Predictions of a model fitted to DFT for real and hypothetical materials (not first-principles results).

compound  space group  theory  hole mass [m_e]
cubic Sr2AuP  Fm-3m  ML-r2SCAN+rVV10  0.209
C24H24Ga2O6  P-1  ML-r2SCAN+rVV10  9.0
(O2)BiF6  P-1  ML-r2SCAN+rVV10  13.8
triclinic Nb2VAs2PPt3O15  P-1  ML-r2SCAN+U  5.9
monoclinic ordered Cs2PuAg2Te0.5S3.5  Pc  ML-r2SCAN+rVV10  1.56
monoclinic Ba2H3(OH)  P2_1/m  ML-r2SCAN+rVV10  1.56
monoclinic TlLiHgSe2  C2/m  ML-r2SCAN+rVV10  0.71
orthorhombic LaY2Te5AuO12  Cmme  ML-DFT (r2SCAN)  1.81